{"compound": "Hf7Ti7BiSb2", "space_group": "P1", "method": "ML-r²SCAN", "stiffness coefficient c33 [GPa]": 178}
{"compound": "Hg2ZnTe2S", "space_group": "Cmc21", "method": "ML-r2SCAN+rVV10", "F_vib(100 K) [meV per atom]": 10.9}
{"compound": "Sr18SnSbTe10As5", "space_group": "P-1", "method": "ML-r2SCAN+rVV10", "ν": 0.233}
{"compound": "ScPt3Ge2", "space_group": "P6mm", "method": "ML-r²SCAN", "electronic density of states at the Fermi level N(EF) [per eV per atom]": 0.353}
{"compound": "Zn2PbO4", "space_group": "Imma", "system": "Li on Zn's site, in the growth that favours it most", "method": "ML-r2SCAN with HSE06 band edges", "remark": "further charges may be stable", "formation energy at the VBM for charge state +1 [eV]": 1.40}
{"compound": "Mg8PtCu2", "space_group": "C2/m", "method": "ML-r²SCAN", "stiffness coefficient c12 [GPa]": 40}
{"compound": "Fe2MoO6", "space_group": "P42/mnm", "system": "(100) surface, from the bulk band edges", "method": "ML-r²SCAN", "CBM depth below vacuum [eV]": 6.38}
{"compound": "SrMoS3", "space_group": "P4/mmm", "method": "ML-r2SCAN+U", "Pugh ratio (K/G)": 2.32}